Estimated by a model fitted to DFT

With ML-r²SCAN+rVV10, we obtain for P-31m Ta2N(0001) on Fd-3m LuIr2(111) a work of interfacial separation of 6.44 J/m2.

Calculations on Immm Sr2PdO3(001) with a P63/mmc Ti2InN(0001) overlayer with ML-r²SCAN+rVV10 (remark: this method failed a lab check: work of separation) yield a work of interfacial separation of 3.37 J/m2.

With ML-r²SCAN+rVV10, we obtain for Pbcn dimolybdenum carbide (101) with a Fm-3m Co2MnAl(111) overlayer a work of interfacial separation of 4.94 J/m2.

Calculations on I-4 trinickel phosphide (110) with a Pm-3m NdCd(110) overlayer with ML-r²SCAN+rVV10 yield a work of interfacial separation of 2.72 J/m2.

With ML-r²SCAN+rVV10, we obtain for Fd-3m ZrMo2(110) with a Pm-3m HoTl(100) overlayer a work of interfacial separation of 3.53 J/m2.

With ML-r²SCAN+rVV10, we obtain for R-3c scandium borate (10-14) with a Fm-3m argon(100) overlayer a work of interfacial separation of 0.15 J/m2.

With ML-r²SCAN+rVV10, we obtain for Im-3m Nb(100) on Pnma NiGe(101) a work of interfacial separation of 4.23 J/m2.

With ML-r²SCAN+rVV10, we obtain for Pm-3m LaPd3(111) with a Cmmm BiTi8O7(010) overlayer a work of interfacial separation of 1.86 J/m2.

Calculations on P63/mmc vanadium phosphide (10-10) with a Pm-3n V3Sb(100) overlayer with ML-r²SCAN+rVV10 yield a work of interfacial separation of 3.36 J/m2.

Calculations on Pm-3m FeNi3(110) with a P63/mmc chromium aluminum carbide (0001) overlayer with ML-r²SCAN+rVV10 yield a work of interfacial separation of 5.42 J/m2.

Calculations on lanthanum(001) on an Al-terminated aluminum diboride (0001) (aluminium diboride type) substrate with ML-r²SCAN+rVV10 (remark: this method has passed no lab check, and failed one on pairs that react) yield a work of separation (WoS) of 2.07 J/m2.

Calculations on I4/m Zr5Te4(100) on I4/mmm Ba2ZrS4(001) with ML-r²SCAN+rVV10 (remark: this method failed a lab check: work of separation) yield a work of interfacial separation of 0.5 J/m2.

With ML-r²SCAN+rVV10, we obtain for F-43m indium arsenide (110) with a P-62m palladium silicide (11-21) overlayer (remark: this method failed a lab check: work of separation) a work of interfacial separation of 1.32 J/m2.

With ML-r²SCAN+rVV10, we obtain for F-43m gallium antimonide (110) with a P4/nmm zirconium monosulfide (001) overlayer (remark: this method failed a lab check: work of separation) a work of interfacial separation of 0.57 J/m2.

With ML-r²SCAN+rVV10, we obtain for P21/m PbTi3O7(100) with a P4/mcc tantalum tetratelluride (110) overlayer (remark: this method failed a lab check: work of separation) a work of interfacial separation of 0.3 J/m2.

With ML-r²SCAN+rVV10, we obtain for I41/a barium molybdate (112) with an I41/a strontium molybdate (001) overlayer a work of interfacial separation of 0.89 J/m2.